These calculated values have been blurred a little, so none is exact.

In approximate HSE06, the 3D migration energy barrier Em associated with V_P-mediated As_P diffusion in InP (1- charge state) is 2.73 eV.
Our approximate r²SCAN estimate of the 3D migration energy barrier Em for hydrogen diffusing interstitially in YOF (R-3m, rhombohedral, 1- charge state) is about 1.24 eV.
Q: What is the approximate r²SCAN 3D migration energy barrier Em for V_S-mediated O_S diffusion in ZnS (F-43m, zinc-blende, 2+ charge state)? A: about 2.32 eV.
Question: For Al migration by the interstitial mechanism in InP (F-43m, zinc-blende, charge +3), what is the 3D migration energy barrier Em in approximate r²SCAN? Answer: about 1.64 eV.
Applied to chlorine diffusing interstitially in Ga₂O₃ (C2/m, β-phase, 1- charge state), approximate r²SCAN gives the Em along [0 1 0] as 0.08 eV.
For Ru migration by the interstitial mechanism in YOF (R-3m, rhombohedral, charge +1, unpaired electrons: 1) (remark: The lowest form's or the saddle's largest moves, in the smaller cell and then in HSE06, add up to over 0.8 Å, so HSE06's value is less sure), the migration energy in the (0 0 1) plane expected from approximate HSE06 is about 3.28 eV.
For V_Te-mediated Cl_Te diffusion in CdTe (3+ charge state) (remark: The guest and the vacancy have formal charges of one sign, so they may repel, and be kept together only by the definition; The lowest form's or the saddle's largest moves, in the smaller cell and then in HSE06, add up to over 0.8 Å, so HSE06's value is less sure), the 3D migration energy barrier Em at the approximate HSE06 level of theory is 0.92 eV.
The 3D migration energy barrier Em that approximate HSE06 assigns to Al migration by the interstitial mechanism in In2O3 (Ia-3, bixbyite, charge +3) is about 1.78 eV.
The value we adopt for the approximate r²SCAN Em along [0 1 0] of potassium diffusing interstitially in Ga₂O₃ (C2/m, β-phase, 1+ charge state) is about 0.19 eV.
